Compound, Symmetry, Method, Predicted band gap [eV]
Ba1 Nb5 O9 Ta2, P4/mmm, ML-HSE06, 0.0
Be4GaPSe4, Cmc21, ML-HSE06, 3.2
Cu1 Ga1 O8 S2, P-43m, ML-HSE06, 3.4
RbSbOS, Cc, ML-HSE06, 3.0
Mo6 S2 Se6 Th1, R-3, ML-HSE06, 1.3
C14H20Br3IN2, C2/c, ML-HSE06, 3.3
Zn3Ge2Sb4, P-43m, ML-HSE06, 0.0
As4 Au3 Lu3, I-43d, ML-HSE06, 1.1
Hf1 O6 Pt2, Pmn21, ML-HSE06, 2.3
Mo3 Sb1 Se5, Cm, ML-HSE06, 0.1
Al4 As4 Ga1 Rb2 Se4 Y1, P-4m2, ML-HSE06, 1.8
Ba3 Ir2 O11 Pb1 Sr1, P-3m1, ML-HSE06, 0.6
Cs9MgMn4Fe2Ge2Cl27, P1, ML-HSE06, 3.3
Ba6 Ga10 In1 O25 Si1, P2, ML-HSE06, 1.7
PdBi2Se4, P4/ncc, ML-HSE06, 0.7
Pd1 Se4 Sn1, P2/c, ML-HSE06+D3, 0.3
Ba2 H1 N3 Ra1 Si1, C2/m, ML-HSE06, 2.3
Pu1 Rb2 S4 Sc1, P2/m, ML-HSE06, 2.1
C16H10BrFO, P-1, ML-HSE06, 3.2
Ca1 S1 Te1 Zn1, R3m, ML-HSE06, 2.7
As4 O16 P1 Pb3 Tl1, Fdd2, ML-HSE06, 3.4
Ba4GeBr3, P2/c, ML-HSE06, 0.0
Ag1 Pu1 Rb1 S2 Se1, P21/m, ML-HSE06, 0.7
Cd2 F9 Rb3 Sr1, P-3m1, ML-HSE06, 6.2